Rough figures, taken from calculations and perturbed at random

| Formula | Case | Theory | Result |
|---|---|---|---|
| corundum (Al₂O₃) | La–Ti defect pair (LaAl–TiAl) | approximate HSE06 | pairing energy for La_{Al}⁰ + Ti_{Al}⁻ + e⁻ → (La_{Al}–Ti_{Al})²⁻ (energy released on pairing) 0.35 eV |
| baddeleyite-type HfO₂ | Nb–vacancy defect pair (NbHf–VO) | approximate HSE06 | pairing energy for Nb_{Hf}⁰ + V_{O}⁰ → (Nb_{Hf}–V_{O})⁰ (energy released on pairing) 0.59 eV |